These calculated values have been blurred a little, so none is exact.

The approximate PBE0 result for the binding energy (positive if they attract) (F_O(+1) + v_Mg(-2) → F_O–v_Mg(-1)) of F on O's site next to a vacancy of Mg in MgO (Fm-3m) is about 1.06 eV.
Checked the approximate r2SCAN migration barrier (in all three dimensions) for Li interstitial migration in bixbyite yttrium oxide (+1 charge state) and got about 0.90 eV.
Approximate HSE06 with spin–orbit coupling | Al0.875Ga0.125P/AlAs0.1875P0.8125 on Al0.4375Ga0.5625P(110) | electron barrier from the first layer into the second | about 0.2 eV
As for vacancy-assisted diffusion of substitutional Cu on Au sites in fcc gold, the top of the highest hop in which the guest moves with approximate r2SCAN comes out at 0.29 eV.
The table lists the approximate HSE06 transition level above valence band (+2/0) for the Hᵢ–F(O) center in rock-salt magnesium oxide as 3.42 eV.
Note on P42/mnm RuIn3(101) on Pmc21 ScAlN2(110) [wurtzite (10-10)]: conduction offset (film less substrate) with approximate r2SCAN+rVV10 with HSE06 band edges is about -1.94 eV.
Property: transition level below conduction band (+3/+2); system: the V(O)–Hf(Y) center in C-type yttrium oxide; approximate HSE06 value: about 2.79 eV.
For In for Si in plane 2 (site 3, with 4 Si as neighbours) at a contact of amorphous Ti0.50Si0.50 on Si, sample 21, the approximate r2SCAN (VASP, relaxed, spin orbit: False) segregation energy from the bulk is about -0.50 eV.
The approximate HSE06 value of the segregation energy (from the interior of GaSb) for B in place of Ga at the interface of InAs on GaSb(001) (1.33×10¹⁴ per cm²) is -0.06 eV.
Entry for a P2₁/m ZrSe₃(001)/F4̄3m ScNiSb(110) heterostructure: approximate r2SCAN+rVV10 with HSE06 band edges conduction offset (film less substrate) = -0.12 eV.
In approximate r2SCAN (Ansatz, relaxing), the segregation energy per defect associated with the cobalt Σ5(210) boundary with an interstitial boron impurity at site #1 is -2.47 eV.
